ML estimates for possibly hypothetical materials:

Crystal	Space group	System	Method	Result
In<sub>5</sub>Al	C2/m	-	ML-r²SCAN	mean interband ε2 from 800 to 2500 nm 56
La<sub>3</sub>Ag	Pmmn	-	ML-r²SCAN	states at the Fermi level 1.1 per eV per atom
Cu<sub>4</sub>Te<sub>7</sub>Ir<sub>4</sub>N	C222<sub>1</sub>	-	ML-r²SCAN	rms Fermi velocity 2.7 ×10⁵ m/s
Ca2RhPt3Si4	P-4m2	-	ML-r²SCAN	width of hyperbolic range 0.00 eV
SrLiTe<sub>3</sub>PS	Pca2<sub>1</sub>	at 300 K	ML-r²SCAN	frequency below which heat is carried (90%) 104 cm-1
Sm<sub>2</sub>Rh<sub>3</sub>Ge	R-3m	-	ML-r²SCAN	absorption of a small sphere in water (700 to 1350 nm) 4.4 μm²/μm³
SmLu<sub>5</sub>C<sub>3</sub>	C2/m	-	ML-r²SCAN	resistivity times mean free path along worst axis 73 ×10⁻¹⁶ Ω m²
La3Pd4	I4/mmm	-	ML-r²SCAN	mean sound speed 1.8 km/s